formula; functional; remark; barrier height ΦBn [eV]
1L-HfS2 in contact with Td-WTe2; ML-r²SCAN+rVV10 with HSE06 band edges; this method failed a lab check; 0.24
monolayer α-In2Se3 (octahedral In down) on TiC(100); ML-r²SCAN+rVV10 with HSE06 band edges; this method failed a lab check; -0.37
1L-BiOBr in contact with Ni(100); ML-r²SCAN+rVV10 with HSE06 band edges; this method failed a lab check; -0.50
1L-WSSe (S side down) in contact with ZrSiS; ML-r²SCAN+rVV10 with HSE06 band edges; this method failed a lab check; 0.88
monolayer GaTe on Ta(110); ML-r²SCAN+rVV10 with HSE06 band edges; this method failed a lab check; 0.71
1L-α-In2Se3 (octahedral In down) in contact with Ga(010); ML-r²SCAN+rVV10 with HSE06 band edges; this method failed a lab check; -0.27
1L-MoS2 in contact with Ti(0001); ML-r²SCAN+rVV10 with HSE06 band edges; this method failed a lab check; 0.88
1L-MoSSe (S side down) in contact with Ga(010); ML-r²SCAN+rVV10 with HSE06 band edges; this method failed a lab check; 0.42
1L-Bi2Se3 in contact with Nb(110); ML-r²SCAN+rVV10 with HSE06 band edges; this method failed a lab check; -0.42
1L-Bi2Se3 in contact with AuAl2(111); ML-r²SCAN+rVV10 with HSE06 band edges; this method failed a lab check; -0.89
1L-Sb2Te3 in contact with TaC(100); ML-r²SCAN+rVV10 with HSE06 band edges; this method failed a lab check; -0.39
1L-GaSe in contact with HfSiS; ML-r²SCAN+rVV10 with HSE06 band edges; this method failed a lab check; 1.40
1L-PtS2 in contact with Bi(0001); ML-r²SCAN+rVV10 with HSE06 band edges; this method failed a lab check; 0.48
1L-Bi2Te3 in contact with ZrC(100); ML-r²SCAN+rVV10 with HSE06 band edges; this method failed a lab check; -0.75
1L-WSi2N4 in contact with Co(10-10); ML-r²SCAN+rVV10 with HSE06 band edges; this method failed a lab check; 0.54
1L-PdSe2 in contact with Ag(110); ML-r²SCAN+rVV10 with HSE06 band edges; this method failed a lab check; 0.69
1L-HfS2 in contact with ZrSiSe; ML-r²SCAN+rVV10 with HSE06 band edges; this method failed a lab check; 0.29
1L-PtS2 in contact with Os(0001); ML-r²SCAN+rVV10 with HSE06 band edges; this method failed a lab check; 1.26
1L-GaSe in contact with AuAl2(111); ML-r²SCAN+rVV10 with HSE06 band edges; this method failed a lab check; 0.74
1L-ZrSe2 in contact with 1T-TaSe2; ML-r²SCAN+rVV10 with HSE06 band edges; this method failed a lab check; 0.26
1L-HfS2 in contact with PdTe2; ML-r²SCAN+rVV10 with HSE06 band edges; this method failed a lab check; 0.29
1L-PbI2 in contact with Nb2CS2; ML-r²SCAN+rVV10 with HSE06 band edges; this method failed a lab check; 1.57
1L-MoSe2 in contact with Pt(110); ML-r²SCAN+rVV10 with HSE06 band edges; this method failed a lab check; 0.94
1L-SnS in contact with HfSiS; ML-r²SCAN+rVV10 with HSE06 band edges; this method failed a lab check; 1.60